Calculated results with some random noise added

Crystal  Space group  Case  Theory  Result
wurtzite GaN  P63mc  In on Ga's site next to interstitial N  approximate HSE06  (+1/+2) double donor level above the valence band 0.32 eV
h-BN  P6_3/mmc, No. 194  defect pair of substitutional Be on the B site and substitutional C on the N site  approximate HSE06  complex binding energy (neutral defects, > 0 is attractive) 0.79 eV